This document contains no calculations or measurements, only machine-learned estimates of what each named method would give. Some random noise has been added.

Within the estimated r2SCAN+rVV10 approximation, the relaxed separation energy per unit area for the Re(0001)-on-baddeleyite-type ZrO2(-111) interface carrying Cl at an areal density of 5.3 nm^-2 (remark: this method failed a lab check: a work of adhesion's change between two substrates) takes the value 0.5 J/m².
The estimated HSE06 total association energy (energy released when the vacancy and all dopants come together, all species neutral) for a vacancy decorated with three Bi and one Ga on adjacent substitutional sites in Ge is 5.5 eV.
Checked the estimated r2SCAN best-site segregation energy (interface minus semiconductor interior) for a substitutional Sn atom in the interfacial region of Cd/Si(001) (remark: an idealized interface) and got -0.5 eV.
Our estimated HSE06 estimate of the stepwise interstitial binding energy for the defect in germanium made by adding a single Cl interstitial to a dopant-vacancy complex of composition Ga2V (remark: all defects neutral) is 3.7 eV.
As for MgO (Fm-3m) with the P_O substitutional defect sitting right next to the P-on-O substitution, the pairing energy (isolated neutral defects minus neutral pair, positive if bound) with estimated HSE06 comes out at 1.11 eV.
Property: interstitial trapping energy; system: interstitial vanadium held at a vacant site bordered by four C in substitutional positions in silicon (remark: all defects neutral); estimated HSE06 value: about 2.9 eV.
Our estimated r2SCAN+rVV10 estimate of the relaxed film-substrate work of separation for rutile-type TiO2(110) covered first with Cl at a dose of 2.6e14 cm^-2 and then with Ga(010) (remark: this method failed a lab check: a work of adhesion's change between two substrates) is 1.0 J/m².
Method: estimated HSE06; property: complex binding energy (sum of the two neutral formation energies minus that of the neutral pair); structure: Sr substituting for Ge in the first coordination shell of an empty Si lattice site in SiGe, ordered as zinc blende (the real alloy is random); value: 3.3 eV.
Q: What is the estimated r2SCAN segregation energy (dopant energy at the best interface site minus that inside the semiconductor) for the Fe_i defect at the interface of Si(111) with an overlayer of CaGe2 (CaSi2 type) (remark: an idealized interface)? A: -0.8 eV.
The estimated HSE06 number for the pair binding energy of SiGe with substitutional P on the Ge site sitting right next to W substituting for Ge (remark: all defects neutral) is 1.4 eV.
The estimated r2SCAN result for the best-site segregation energy (interface minus semiconductor interior) of the Hf3Si2/Si(001) interface with Be on a host lattice site (remark: an idealized interface) is about -2.6 eV.
Evaluating the association energy (energy released on pairing, with all species neutral) for Li on the Si sublattice with a vacancy on the C sublattice as its nearest neighbour in 3C-SiC with estimated HSE06 gives 4.2 eV.
When Sb(0001) on TiSi2(001) (C54 structure) with 5.1 atoms/nm² of S between them (remark: not checked against measurements) is treated with estimated r2SCAN, the separation energy per unit area (after relaxation, impurity kept on the side that minimizes the energy) is about 0.1 J/m².
